Formula & Symmetry & Functional & Remark & Predicted bandgap [eV] \\
\hline
InSc3Se6 & C2/m & ML-DFT-HSE06 & - & 1.26 \\
Gd7 Ge6 In1 O24 & R3 & ML-HSE06 with spin-orbit coupling & - & 5.13 \\
Mo3 S31 W13 & R3m & ML-DFT-HSE06 & - & 1.31 \\
Ag1 F6 Y1 Zn1 & P-31c & ML-DFT-HSE06 & - & 4.68 \\
Ba2BiNbO6 & C2/m & ML-GW (G0W0@r²SCAN) & - & 3.38 \\
LiCuSrTiTe4 & C2221 & ML-DFT-HSE06 & - & 1.17 \\
MgSnGe2O6 & C2/c & ML-DFT-HSE06 & - & 3.24 \\
Cr1 O5 Sr2 & C2/m & ML-G0W0 with spin-orbit coupling & - & 3.15 \\
C$_{12}$H$_{16}$N$_4$Na & C2/c & ML-DFT-HSE06 & - & 1.75 \\
N4 Si1 Zn4 & R32 & ML-DD-RSH-CAM & - & 2.27 \\
At1 Br5 Na6 & C2/m & ML-DFT-HSE06 & - & 4.47 \\
Co1 Cu1 Mg1 O3 & P2$_1$/m & ML-G0W0 with spin-orbit coupling & - & 1.74 \\
Pt5H4O3 & P21/c & ML-DFT-HSE06 & - & 0.07 \\
Cs2AgCeBr6 & P1 & ML-DFT-HSE06 & - & 4.25 \\
C$_{16}$H$_{19}$IO$_3$S & P-1 & ML-DFT-HSE06 & - & 4.41 \\
O5 Pm2 Se2 Zr2 & I4/mmm & ML-DD-RSH-CAM with spin-orbit coupling & 4f levels left out & 3.11 \\
Ba1 Ge1 N2 & Pca2$_1$ & ML-DFT-HSE06 & - & 3.57 \\
Ag2 O5 Si1 Ti1 & P4/nmm & ML-DFT-HSE06 & - & 2.98 \\
O1 Po1 Sr2 & P4/nmm & ML-DFT-HSE06 & - & 2.44 \\
Br8 Hg2 Ir1 Rb1 & P-1 & ML-DFT-HSE06 & - & 2.51 \\
O6 Sn2 Tc1 & Pbcn & ML-DFT-HSE06 & - & 2.75 \\
B3 Bi3 Fe1 O12 Sb1 & P2$_1$/m & ML-G0W0 with spin-orbit coupling & - & 2.98 \\
Ga2SeAu & P-3m1 & ML-DFT-HSE06 & - & 0.00 \\
K6 O7 Ti2 & P2/c & ML-DFT-HSE06 & - & 5.07 \\